- CsAlS2 (I-42d), (112) surface, from the bulk band edges: ML-r²SCAN ionization energy 5.8 eV
- tetragonal Cd2Ba2As2O (I4/mmm), (001) face, from the bulk band edges: ML-r²SCAN+rVV10 ionization energy 2.8 eV
- hexagonal RuOF2 (P6/mmm), (11-22) face, from the bulk band edges: ML-r²SCAN ionization energy 7.1 eV
- rhombohedral SnHSbO4 (R-3), (10-11) face, from the bulk band edges: ML-r²SCAN ionization energy 6.8 eV
- MgZnO2 (P63/mmc), (11-22) surface, from the bulk band edges: ML-HSE ionization energy 6.3 eV
- Sr3Mn3PtSe2O14 (P-1), (01-1) surface, from the bulk band edges: ML-HSE ionization energy 6.0 eV
- trigonal Pr2O2S (P-3m1), (0001) face, from the bulk band edges: ML-r²SCAN (remark: 4f levels left out) ionization energy 5.4 eV
- orthorhombic BaHgSnS4 (Pnn2), (010) face, from the bulk band edges: ML-r²SCAN+rVV10 ionization energy 6.4 eV
- monoclinic Sb2S3 (P2_1/c), (010) face, from the bulk band edges: ML-HSE ionization energy 6.1 eV
- trigonal RbCaLaBr6 (P-31c), (0001) face, from the bulk band edges: ML-HSE ionization energy 7.3 eV
- monoclinic BaNi(CN)4·5H2O (C2/m), (001) face, from the bulk band edges: ML-r²SCAN+rVV10 ionization energy 6.0 eV
- monoclinic HfO2 (C2/m), (001) face, from the bulk band edges: ML-HSE ionization energy 8.0 eV
- CsHg2AlTe4 (P3121), (11-24) surface, from the bulk band edges: ML-HSE ionization energy 5.3 eV
- tetragonal RaLi2O2 (I4_1/amd), (100) face, from the bulk band edges: ML-HSE ionization energy 4.1 eV
- tetragonal Ag2CuNbO4 (P-42m), (100) face, from the bulk band edges: ML-r²SCAN+rVV10 ionization energy 5.0 eV
- orthorhombic FeMoO4 (Pbcn), (010) face, from the bulk band edges: ML-r²SCAN+U ionization energy 5.7 eV
- orthorhombic Li2MnSiO4 (Pmn2_1), (010) face, from the bulk band edges: ML-HSE ionization energy 5.9 eV
- monoclinic NbLuO4 (Cc), (101) face, from the bulk band edges: ML-HSE ionization energy 8.0 eV
- monoclinic Sc2Mo4O9 (P2/c), (001) face, from the bulk band edges: ML-r²SCAN+U ionization energy 4.7 eV
- orthorhombic BiInO3 (Pnma), (100) face, from the bulk band edges: ML-HSE ionization energy 6.6 eV
- SrNb2O6 (Fm-3m), (110) surface, from the bulk band edges: ML-HSE ionization energy 7.6 eV
- C3H14N2O11S2U (P2/c), (011) surface, from the bulk band edges: ML-HSE ionization energy 8.3 eV
- rhombohedral Na6LaSb3 (R-3m), (01-15) face, from the bulk band edges: ML-HSE ionization energy 3.2 eV
- orthorhombic Ag2RhF5 (Cmcm), (021) face, from the bulk band edges: ML-HSE ionization energy 7.5 eV